Surrogate-model predictions

According to ML-estimated r2SCAN+rVV10, the cobalt disilicide (110)/Ag2BaS2(0001) interface (remark: this method failed a lab check: work of separation) has a work of interfacial separation of 1.16 J/m2.
According to ML-estimated r2SCAN+rVV10, the tungsten diboride (0001)/ThIr5(10-10) interface has a work of interfacial separation of 5.53 J/m2.
According to ML-estimated r2SCAN+rVV10, the molybdenum mononitride (10-11)/PrCd(110) interface has a work of interfacial separation of 2.75 J/m2.
According to ML-estimated r2SCAN+rVV10, I4/mmm In(101) on P4/mmm CoPt(001) has a work of interfacial separation of 3.05 J/m2.
According to ML-estimated r2SCAN+rVV10, the rhombohedral lanthanum aluminate (01-12)/copper cadmium tin sulfide (001) interface has a work of interfacial separation of 1.11 J/m2.
According to ML-estimated r2SCAN+rVV10, the silver gallium selenide (110)/lanthanum indate (100) interface has a work of interfacial separation of 1.08 J/m2.
According to ML-estimated r2SCAN+rVV10, Cmcm NbB(111) on Fm-3m Pd(111) has a work of interfacial separation of 4.58 J/m2.
At the ML-estimated r2SCAN+rVV10 level, the ruthenium diboride (100)/yttrium monosilicide (001) interface shows a work of interfacial separation of 2.54 J/m2.